1. cubic Sc46Si14B7C5 [No. 216]: ML-r2SCAN meta-GGA bulk over shear modulus 1.47
2. monoclinic MgIn2Se2S2 [No. 5]: ML-r2SCAN+rVV10 bulk over shear modulus 2.11